Machine-learning estimates, not calculations

Within estimated hybrid DFT (HSE06), the Al–N complex (Al(Zr)–N(i)) in monoclinic ZrO2 (remark: shallow levels aren't counted) is found to have a transition level (-2/0) above E_v of 3.02 eV.

The Br–Y complex (BrO–YHf) in ferroelectric orthorhombic HfO2 was studied in ML-hybrid DFT (HSE06) (remark: shallow levels aren't counted), where its triple donor level (+2/+3) above E_v equals 0.35 eV.

La on B's site next to a vacancy of As in cubic BAs in F-43m was studied in ML-hybrid DFT (HSE06) (remark: shallow levels aren't counted), where its acceptor ionization energy (-1/0) equals 1.1 eV.

Within ML-estimated hybrid DFT (HSE06), Si on C's site next to Y on C's site in C in Fd-3m (remark: shallow levels aren't counted) is found to have a donor level (0/+1) above E_v of 3.04 eV.

Within ML-estimated hybrid DFT (HSE06), the Cl–Ni complex (Cl(C)–Ni(i)) in 4H-SiC (remark: shallow levels aren't counted) is found to have an acceptor ionization energy (-1/0) of 2.78 eV.

Within ML-hybrid DFT (HSE06), the Li–Ni complex (Li(i)–Ni(i)) in alpha-Al2O3 in R-3c (remark: shallow levels aren't counted) is found to have a double donor level (+1/+2) above E_v of 3.86 eV.

The In–W complex (InZn–WZn) in ZnSe was studied in estimated hybrid DFT (HSE06) (remark: shallow levels aren't counted), where its triple donor level (+2/+3) above E_v equals 0.78 eV.

Within ML-predicted hybrid DFT (HSE06), Ga on Ti's site next to Se on O's site in rutile TiO2 in P42/mnm (remark: shallow levels aren't counted) is found to have a transition level (+3/+5) above E_v of 0.47 eV.

Within estimated hybrid DFT (HSE06), Ba on Ge's site next to interstitial Ge in alpha-quartz GeO2 in P3121 (remark: shallow levels aren't counted) is found to have a double donor level (+1/+2) above E_v of 1.18 eV.

Within ML-estimated hybrid DFT (HSE06), the Si–Si complex (SiIn–SiO) in bixbyite In2O3 (remark: shallow levels aren't counted) is found to have a transition level (+5/+7) above E_v of 0.88 eV.

Within estimated hybrid DFT (HSE06), the Sn–Cl complex (Sn(Ga)–Cl(i)) in beta-Ga2O3 (remark: shallow levels aren't counted) is found to have a donor level (0/+1) above E_v of 3 eV.

Within ML-predicted hybrid DFT (HSE06), the B–C complex (B(Ga)–C(i)) in GaAs (remark: shallow levels aren't counted) is found to have an acceptor ionization energy (-1/0) of 1.1 eV.

Within estimated hybrid DFT (HSE06), the In–Sr complex (InGa–SrGa) in GaN (remark: shallow levels aren't counted) is found to have a donor level (0/+1) above E_v of 0.27 eV.

The Bi–Cu complex (Bi(Ge)–Cu(i)) in Ge was studied in surrogate hybrid DFT (HSE06) (remark: shallow levels aren't counted), where its transition level (0/+2) above E_v equals 0.61 eV.

The As–Sn complex (AsO–SnSi) in α-quartz SiO2 in P3221 was studied in ML-predicted hybrid DFT (HSE06) (remark: shallow levels aren't counted), where its transition level (+3/+4) above E_v equals 0.56 eV.

F on Te's site next to interstitial Cr in zinc-blende CdTe in F-43m was studied in ML-estimated hybrid DFT (HSE06) (remark: shallow levels aren't counted), where its donor level (0/+1) above E_v equals 1.33 eV.